Calculated results with some random noise added

monoclinic HfO2 (space group P21/c), Si on Hf's site next to Y on Hf's site / approximate DFT-HSE06 (remark: some electrons of Si_Hf–Y_Hf(-2) may be the host's own) / pairing energy (Si_Hf^1- + Y_Hf^1- -> (Si_Hf–Y_Hf)^2-, positive if bound) 0.78 eV